Estimated by a model fitted to DFT

Within estimated r2SCAN+rVV10, GeTe (100) [Fm-3m] with an Ar (100) [Fm-3m] overlayer is found to have a W_sep of 0.14 J/m². Cs2PtCl6 (111) [Fm-3m] with a Cu2GeTe3 (101) [Imm2] overlayer was studied in estimated r2SCAN+rVV10 (remark: this method failed a lab check: work of separation), where its W_sep equals 0.39 J/m². Sb(0001) on TaB(101) (CrB structure) was studied in estimated r2SCAN+rVV10 (remark: this method has passed no lab check, and failed one on pairs that react), where its W_sep equals 1.55 J/m². Within estimated r2SCAN+rVV10, I4/mmm SrGa4(112) on F-43m YNiBi(100) (remark: this method failed a lab check: work of separation) is found to have a W_sep of 1.83 J/m². Within estimated r2SCAN+rVV10, Ba3MgNb2O9 (0001) [P-3m1] with a SrCO3 (001) [Pnma] overlayer is found to have a W_sep of 1.64 J/m². VIr3 (100) [Pm-3m] with a La (0001) [P63/mmc] overlayer was studied in estimated r2SCAN+rVV10, where its W_sep equals 4.12 J/m². KF (100) [Fm-3m] with a ThS2 (100) [Pnma] overlayer was studied in estimated r2SCAN+rVV10, where its W_sep equals 0.23 J/m². ScGe (010) [Cmcm] with an Ag (111) [Fm-3m] overlayer was studied in estimated r2SCAN+rVV10, where its W_sep equals 1.69 J/m².